These notes report only estimates from a machine-learned model of what the named methods would give, not calculations or measurements. Some random noise has been added.

In this work, the pair binding strength (energy by which the neutral pair lies below its separate neutral constituents) for vanadium at an interstitial site and Cr substituting for Al on neighbouring sites in AlN (P63mc) at the ML-predicted HSE06 level is 2.20 eV.
Property: bulk-to-interface segregation energy; system: the Co_i defect in the interfacial region of WGe2 (MoSi2 type)/Ge(111) (remark: an idealized interface); ML-predicted r2SCAN value: about -1.9 eV.
If ML-predicted HSE06 is used for the Ru-on-Sn substitution paired with the N interstitial at nearest-neighbour distance in SnO2, the resulting neutral-state binding energy is 2.07 eV.
In the case of the TiAl(101)/TaN-ended Ta2N(11-21) (ε-Fe2N structure) boundary decorated with an amount of Cl equivalent to 0.81 ML (remark: not checked against measurements), the relaxed work of adhesion from ML-predicted r2SCAN is 1.1 J/m².
Modelling Mg on Si(110) with Se on the Si sublattice at the interface (remark: an idealized interface) with ML-predicted r2SCAN, one finds that the interfacial dopant segregation energy is -2.1 eV.
The predicted neutral-pair binding energy for the 1NN complex of N at a site normally held by Ge with the Li_Ge substitutional defect in SiGe, ordered as zinc blende (the real alloy is random), using ML-predicted HSE06, is 1.9 eV.
The work of separation for the Sn(100)/HfSi2(111) (C49 structure) junction incorporating a sheet density of 6.1e14 Ti atoms per cm² (remark: this method has passed no lab check, and failed one on pairs that react), according to ML-predicted r2SCAN+rVV10, is 2.6 J/m².
Turning to the complex formed when an interstitial N atom joins the vacancy-centred PV cluster in Ge (Fd-3m) (remark: all defects neutral), the ML-predicted HSE06 binding energy of the added interstitial amounts to 3.3 eV.
